Approximate values from a learned model (not simulated directly):

Zn2Ga4SiGe2Pt3 [Fmm2, #42]
functional: ML-r2SCAN
daylight transmittance of a 10 nm film: 23.9 %